These calculated values have been blurred a little, so none is exact.

Evaluating the unrelaxed work of separation for a tin(101) contact to hafnium diselenide monolayer with approximate r²SCAN+rVV10 gives 0.60 J/m².
This section concerns monolayer InSe on TaN(110) (remark: the sheet didn't stay whole), whose unrelaxed work of separation in approximate r²SCAN+rVV10 is 3.5 J/m².
Approximate r²SCAN+rVV10 unrelaxed work of separation for a zirconium nitride (100) contact to platinum disulfide monolayer (remark: the sheet didn't stay whole): about 2.0 J/m².
For Bi3Ir in contact with a-HfO2 (remark: a learned potential made the glass), the unrelaxed work of separation expected from approximate DFT (r2SCAN) is 0.0 J/m².
Our approximate DFT (r2SCAN) estimate of the unrelaxed work of separation for crystalline Ir3Tc in contact with a-ZrO2 (remark: a learned potential made the glass) is 1.44 J/m².
Checked the approximate r²SCAN+rVV10 unrelaxed work of separation for monolayer MoSe2 on Sn(101) and got 0.0 J/m².
The approximate r²SCAN+rVV10 result for the unrelaxed work of separation of monolayer MoS2 on Ti(11-20) (remark: the sheet didn't stay whole) is about 5.29 J/m².
For the unrelaxed work of separation of Sb3Ru on amorphous HfO2 (remark: a learned potential made the glass), approximate DFT (r2SCAN) yields about 0.00 J/m².
Approximate r²SCAN+rVV10 unrelaxed work of separation for an aluminum(110) contact to zirconium nitride chloride monolayer: 0.31 J/m².
